Surrogate-model predictions for possibly hypothetical materials (not calculations):

[ML-HSE06 + SOC] ZnTe0.3125S0.6875/Ge0.6875Si0.3125 heterojunction, strained to Si0.75Ge0.25 (001) (remark: this method failed a lab check): CBM of Si0.3125Ge0.6875 relative to ZnS0.6875Te0.3125 = -0.1 eV
[ML-DFT-r2SCAN] YbRh4In (110) surface (F-43m, no. 216): WF = 4.1 eV
[ML-DFT-r2SCAN] FrGeF3 (110) surface (Pna2_1, no. 33): γ_surf = 0.1 J/m^2
[ML-r2SCAN with HSE06 band edges] Be5Au on c-BN(110) (remark: this method failed a lab check): electron Schottky barrier = 2.7 eV
[ML-r2SCAN+rVV10] glassy La19.4Ti11.1Mg9.1O60.4 (remark: a learned potential made the glass): Young's modulus = 95 GPa
[ML-DFT-r2SCAN] Nb3Pt on InGaAs2(001): γ_int = 0.6 J/m^2
[ML-r2SCAN+rVV10] Pt2Au3GeTe12 (P2/m, no. 10): estimated VBM–CBM gap = 0.0 eV
[ML-r2SCAN+U+rVV10] MnTiSe4 (P2/m, no. 10): E_f = -0.9 eV per atom
[ML-DFT-r2SCAN] Ba2IrMg2 (R-3m, no. 166): ωp = 3.0 eV
[ML-r2SCAN with HSE06 band edges] CoSbO3 (R3c, no. 161), Li on the Co site (remark: further charges may be stable): (-/0) charge transition level above the VBM = 0.7 eV
[ML-DFT-HSE06] SrTe (Fm-3m, no. 225), Fe on the Sr site (remark: further charges may be stable): (-/0) charge transition level above the VBM = 1.9 eV
[ML-r2SCAN+rVV10] CaMoO4(001)–W(110) interface (remark: this method failed a lab check): interfacial work of separation = 1.7 J/m^2
[an ML model of a dielectric-dependent hybrid + SOC] CaSnO3/La0.5Bi0.5In0.5Lu0.5O3 heterojunction, strained to SrTiO3 (001) (remark: this method failed a lab check): CBM of La0.5Bi0.5In0.5Lu0.5O3 relative to CaSnO3 = 0.7 eV
[ML-r2SCAN with hybrid band edges] a-B0.6La0.4O1.7 on top of GaN (remark: a learned potential made the glass; this method failed a lab check): conduction band offset (B0.6La0.4O1.7 minus GaN) = 3.0 eV
[ML-DFT-PBEsol] ScTi2Al5 (P4/mmm), (113) surface: WF = 4.1 eV
[ML-r2SCAN+rVV10] Na(110)/BaZrO3(100) stack, coincidence cell 2 (remark: this method failed a lab check): interfacial work of separation = 0.7 J/m^2